Machine-learning estimates, not calculations

Formula; Symmetry; System; Theory; Result
zinc-blende GaAs; F-43m; Na on Ga's site next to a vacancy of Ga; ML-predicted HSE06; binding energy in the neutral charge state 1.34 eV
monoclinic ZrO2; P21/c; Ta on Zr's site next to interstitial C; ML-HSE06; energy gain upon Ta_Zr(+1) + C_i(+4) → Ta_Zr–C_i(+5) -0.46 eV
hexagonal GeO2; -; nearest-neighbor pair of Si in place of one Ge atom and Al substituting for Ge; estimated HSE06; defect-pair binding energy for Al_Ge(-1) + Si_Ge(0) → Al_Ge–Si_Ge(-1) -0.02 eV
polar orthorhombic HfO2; -; F atom occupying an O site next to a Li_i interstitial; estimated HSE06; stabilization energy of the pair in F_O(-1) + Li_i(+1) → F_O–Li_i(0) 0.63 eV
4H-SiC; -; Si replacing a C atom beside Au on the C site; ML-estimated HSE06; defect-pair binding energy for Au_C(0) + Si_C(0) → Au_C–Si_C(0) 0.57 eV
α-quartz SiO2; -; Li on Si's site next to Zr on Si's site; ML-predicted HSE06; binding energy (positive if they attract) (Li_Si(-3) + Zr_Si(0) → Li_Si–Zr_Si(-3)) 0.42 eV
Hf0.5Zr0.5O2 in hafnia's polar orthorhombic form, with Hf and Zr in alternate (001) planes; -; Mg_Hf-Fe_i pair; estimated HSE06; binding energy of the -1 complex 0.93 eV
wurtzite GaN; P63mc; Mo_Ga-V_N complex; ML-predicted HSE06; binding energy for all-neutral constituents 1.94 eV